{"compound": "a-SiAlZrON (20.3 at.% Si, 14.4 at.% Al, 4.3 at.% Zr, 41.5 at.% O and 19.5 at.% N)", "method": "ML-r2SCAN with HSE06's shift", "remark": "a learned potential made the glass; this method failed a lab check", "refractive index at 633 nm": 1.821}
{"compound": "Mg12Ti2In9As3Rh4", "space_group": "P-3m1", "method": "ML-r2SCAN", "sunlight absorbed by an opaque piece [%]": 37.9}